Estimates for ideal, clean interfaces

compound & method & remark & result \\
\hline
Zr(0001)/rutile-structured IrO$_2$(110) stack & ML-predicted r²SCAN+rVV10 & this method has passed no lab check, and failed one on pairs that react & ideal work of separation (W$_{sep}$) 6.06 J m⁻² \\
TiN(001)/rock salt-structured SrO(110) stack & ML-predicted r²SCAN+rVV10 & this method failed a lab check: a work of adhesion's change between two substrates & ideal work of separation (W$_{sep}$) 1.4 J m⁻² \\
P63/mmc Ti2InN(0001) on P2/c Lu2WO6(101) & ML-predicted r²SCAN+rVV10 & this method failed a lab check: work of separation & separation work 3.35 J m⁻² \\
cubic LiF(100) grown on orthorhombic GeS(100) & ML-predicted r²SCAN+rVV10 & - & separation work 0.32 J m⁻² \\
cubic Po(100) grown on cubic Co$_2$MnGa(100) & ML-predicted r²SCAN+rVV10 & - & separation work 2.03 J m⁻² \\
Ni(001)/litharge-structured SnO(001) stack & ML-predicted r²SCAN+rVV10 & this method failed a lab check: a work of adhesion's change between two substrates & ideal work of separation (W$_{sep}$) 2.07 J m⁻² \\
hexagonal Ru(10$\bar{1}$1) grown on trigonal BaMg$_2$Bi$_2$(10$\bar{1}$1) & ML-predicted r²SCAN+rVV10 & this method failed a lab check: work of separation & separation work 1.94 J m⁻² \\
SiO$_2$(001) [P4$_3$2$_1$2] grown on tetragonal RbAlF$_4$(001) & ML-predicted r²SCAN+rVV10 & - & separation work 0.41 J m⁻² \\
TiSi$_2$(001) [Cmcm] grown on orthorhombic Mo$_2$C(111) & ML-predicted r²SCAN+rVV10 & - & separation work 3.98 J m⁻² \\
cubic NdTe(100) grown on cubic ZnTe(110) & ML-predicted r²SCAN+rVV10 & this method failed a lab check: work of separation & separation work 0.56 J m⁻² \\
trigonal SiTe$_2$(01$\bar{1}$1) grown on trigonal Ce$_2$N$_2$Se(01$\bar{1}$1) & ML-predicted r²SCAN+rVV10 & this method failed a lab check: work of separation & separation work 1.16 J m⁻² \\
cubic ZrMo$_2$(100) grown on orthorhombic K$_2$Se$_3$(010) & ML-predicted r²SCAN+rVV10 & this method failed a lab check: work of separation & separation work 3.21 J m⁻² \\
hexagonal HfB$_2$(11$\bar{2}$0) grown on cubic MgAu(100) & ML-predicted r²SCAN+rVV10 & - & separation work 2.78 J m⁻² \\
monoclinic MoO$_2$(10$\bar{1}$) grown on cubic ErMg(110) & ML-predicted r²SCAN+rVV10 & - & separation work 3.63 J m⁻² \\
cubic Au(111) grown on cubic CdSe(111)A & ML-predicted r²SCAN+rVV10 & this method failed a lab check: work of separation & separation work 1.1 J m⁻² \\
hexagonal Ru(0001) grown on rhombohedral KErS$_2$(0001) & ML-predicted r²SCAN+rVV10 & this method failed a lab check: work of separation & separation work 0.45 J m⁻² \\
tetragonal Pt$_3$Ge(101) grown on trigonal Ta$_2$N(11$\bar{2}$$\bar{1}$) & ML-predicted r²SCAN+rVV10 & - & separation work 4.1 J m⁻² \\
P63/mmc Er(0001) on P-3m1 TiSe2(0001) & ML-predicted r²SCAN+rVV10 & - & separation work 2.95 J m⁻² \\
I4/m Ti5Te4(110) on Pm-3m TbMg(100) & ML-predicted r²SCAN+rVV10 & - & separation work 1.85 J m⁻² \\
tetragonal FeNi(001) grown on SiO$_2$(001) [I$\bar{4}$2d] & ML-predicted r²SCAN+rVV10 & this method failed a lab check: work of separation & separation work 2.31 J m⁻² \\
Pt(001)/Sc-ended aluminium diboride-structured ScB$_2$(11$\bar{2}$1) stack & ML-predicted r²SCAN+rVV10 & this method has passed no lab check, and failed one on pairs that react & ideal work of separation (W$_{sep}$) 4.5 J m⁻² \\
tetragonal Nb$_4$O$_5$(201) grown on orthorhombic AuSn$_4$(001) & ML-predicted r²SCAN+rVV10 & - & separation work 1.15 J m⁻² \\
cubic LaH$_2$(111) grown on hexagonal SrIn$_2$P$_2$(0001) & ML-predicted r²SCAN+rVV10 & this method failed a lab check: work of separation & separation work 2.4 J m⁻² \\
orthorhombic YGe$_3$(021) grown on cubic Pb(100) & ML-predicted r²SCAN+rVV10 & - & separation work 1.05 J m⁻² \\